Approximate values: calculated results with some random noise added.

In the case of an O vacancy next to N at the O position in cubic Y₂O₃, the metastable (4+/3+) CTL below the CBM from approximate DFT-HSE06 is about 4.07 eV.
Checked the approximate DFT-HSE06 metastable (0/−) CTL below the CBM for F on O's site next to a vacancy of Zr in monoclinic ZrO2 (P21/c) (remark: the host may rearrange around F_O–v_Zr(0); F_O–v_Zr can rearrange into a lower defect) and got 3.3 eV.
The approximate DFT-HSE06 metastable (+/0) CTL below the CBM for Ga on Sn's site next to Y on Sn's site in alpha-SnO (P4/nmm) is 0.2 eV.
Density functional theory with approximate DFT-HSE06 puts the metastable (−/2−) CTL below the CBM for Ca on Al's site next to Ge on Al's site in α-Al2O3 (R-3c) at about 2.44 eV.
Evaluating the metastable (−/2−) CTL below the CBM for the O interstitial next to a Si antisite on the C site in 4H-SiC (P6₃mc) with approximate DFT-HSE06 gives about 0.61 eV.
Our approximate DFT-HSE06 estimate of the metastable (0/−) CTL below the CBM for Ga at the Al position next to F at the O position in theta-Al₂O₃ is about 1.47 eV.
For N at the O position next to In at the Hf position in monoclinic HfO₂ (P2₁/c), we find the approximate DFT-HSE06 metastable (−/2−) CTL below the CBM to be 3.92 eV.
The metastable (2+/+) CTL below the CBM that approximate DFT-HSE06 assigns to O vacancy in alpha-SnO (P4/nmm) is -0.02 eV.
We report the approximate DFT-HSE06 metastable (5+/4+) CTL below the CBM for Ga at the Zr position next to C at the O position in monoclinic ZrO₂ (P2₁/c) (remark: the host may rearrange around C_O–Ga_Zr(+5); C_O–Ga_Zr(+5) may not be converged) as about 1.2 eV.
In approximate DFT-HSE06, the metastable (−/2−) CTL below the CBM associated with interstitial N next to O at the N position in GaN (remark: O_N–N_i(-2) has rearranged away from the named sites) is 0.93 eV.
Our approximate DFT-HSE06 estimate of the metastable (2+/+) CTL below the CBM for N at the O position next to Li at the Mg position in MgO is 4.73 eV.
As for Sc at the Hf position next to Sc at the Hf position in ordered Hf₀.₅Zr₀.₅O₂ (Pc, long-range-ordered alloy), the metastable (0/−) CTL below the CBM with approximate DFT-HSE06 comes out at about 3.5 eV.
In this work, the metastable (2+/+) CTL below the CBM for a P substitutional next to a P substitutional in diamond (C) at the approximate DFT-HSE06 level is about 2.52 eV.
Modelling C on B's site next to a vacancy of N in BN (F-43m) (remark: C_B–v_N can rearrange into a lower defect) with approximate DFT-HSE06, one finds that the metastable (0/−) CTL below the CBM is 0.8 eV.
In the case of an O vacancy next to an O vacancy in alpha-BeO (remark: v_O–v_O(-4) may not be converged), the metastable (3−/4−) CTL below the CBM from approximate DFT-HSE06 is about 1.4 eV.
With exchange and correlation described by approximate DFT-HSE06, the metastable (−/2−) CTL below the CBM for Zr on In's site next to a vacancy of In in bixbyite In2O3 (Ia-3) is about 0.70 eV.
